Rough figures, taken from calculations and perturbed at random.

Density functional theory with approximate r2SCAN meta-GGA puts the 2D migration barrier in the (0 0 1) plane for Zr migration by the interstitial mechanism in WSe2 (P63/mmc, bulk 2H, charge +2, unpaired electrons: 2) (remark: r2SCAN's barrier changed by -0.15 eV from the smaller supercell to the larger, so it may not be converged in the cell's size) at about 1.37 eV.
At the approximate r2SCAN meta-GGA level, the upper bound to the energy barrier for migration in three dimensions for C migration by the interstitial mechanism in Ga2O3 (C2/m, β-phase, charge 0) is 2.38 eV.
In approximate r2SCAN+rVV10 with HSE06 band edges, the n-type Schottky barrier height associated with a Pnma Cr3C(010) contact to R-3m SrCN2(11-20) (remark: this method failed a lab check: a barrier's change between two metals on one substrate) is 1.13 eV.
Our approximate r2SCAN meta-GGA estimate of the metastable (+1/0) thermodynamic transition level above the valence band edge for Te on P's site next to a vacancy of P in zinc-blende GaP (F-43m) (remark: Te_P–v_P can rearrange into a lower defect) is about 0.59 eV.
